This document contains no calculations or measurements, only machine-learned estimates of what each named method would give. Some random noise has been added.

ML-estimated r2SCAN segregation energy (dopant energy at the best interface site minus that inside the semiconductor) for one Pt atom in an interstitial position at the interface of Si(001) with an overlayer of amorphous Y0.8Sr0.2O1.4 (remark: an idealized interface; a learned potential made the glass): about -0.2 eV.
Note on the amorphous Sc0.9Al0.1O1.5/Si(001) interface with F at an interstitial site (remark: an idealized interface; a learned potential made the glass): solute segregation energy (energy with the dopant at its preferred interface site less that with it in the semiconductor) with ML-estimated r2SCAN is about -2.16 eV.
For reference, the ML-estimated r2SCAN bulk-to-interface segregation energy for Al on a host lattice site at the plane of contact between NbSi2 and SiGe(001) (remark: an idealized interface) is -1.04 eV.
For the segregation energy per dopant atom of the vanadium interstitial at the junction of HfNi2Si2 and Si(001) (remark: an idealized interface), ML-estimated r2SCAN yields -1.38 eV.
The ML-estimated r2SCAN result for the interface segregation energy (referenced to the dopant inside the semiconductor, negative if the best interface site attracts it) of the Cd/Si(111) heterointerface hosting substitutional Bi on the Si site (remark: an idealized interface) is -1.6 eV.
For reference, the ML-estimated r2SCAN segregation energy (best interface site versus semiconductor bulk, negative values favour pile-up) for the Al-on-Si substitution at the interface of amorphous Ta0.7Ga0.3O2.2 on Si(001) (remark: an idealized interface; a learned potential made the glass) is -1.1 eV.
We report the ML-estimated r2SCAN bulk-to-interface segregation energy for a single H interstitial in the interfacial region of PdGa/Si(111) (remark: an idealized interface) as about -1.18 eV.
The bulk-to-interface segregation energy for HfSi2 on Ge(001) with a single F interstitial at the interface (remark: an idealized interface), according to ML-estimated r2SCAN, is -1.9 eV.
Within ML-estimated r2SCAN, the energy of segregation (dopant at the optimal interface site minus dopant in the semiconductor) for the W interstitial at the buried interface of LaSi2-covered Ge(001) (remark: an idealized interface) comes to -2.69 eV.
With exchange and correlation described by ML-estimated r2SCAN, the interfacial segregation energy for the Nb_i defect at the Rh2Si/Si(110) interface (remark: an idealized interface) is about -2.05 eV.
Note on C at a site normally held by Ge at the plane of contact between NiSi2 (fluorite type) and Ge(111) (remark: an idealized interface): energy of segregation (dopant at the optimal interface site minus dopant in the semiconductor) with ML-estimated r2SCAN is 0.33 eV.
ML-estimated r2SCAN puts the bulk-to-interface segregation energy for the SrSi/Si(110) interface with a substitutional As atom (remark: an idealized interface) at about -1.2 eV.
According to ML-estimated r2SCAN, the interface segregation energy for the ZrGa/Si(110) interface with a substitutional Te atom (remark: an idealized interface) equals -2.0 eV.
With the ML-estimated r2SCAN functional, the segregation energy per atom (most stable interface position minus a position inside the semiconductor) for the N_i defect at the junction of Os and Si(001) (remark: an idealized interface) works out to -2.4 eV.
We consider a single Zr interstitial placed at the amorphous Sc0.9Al0.1O1.5-on-Si(001) interface (remark: an idealized interface; a learned potential made the glass), for which the ML-estimated r2SCAN interfacial dopant segregation energy is -3.9 eV.
For the Sc interstitial at an interface site in the ZrSi2/Ge(111) stack (remark: an idealized interface), ML-estimated r2SCAN gives the interface segregation energy (lowest-energy interface site minus semiconductor bulk site) as -2.5 eV.
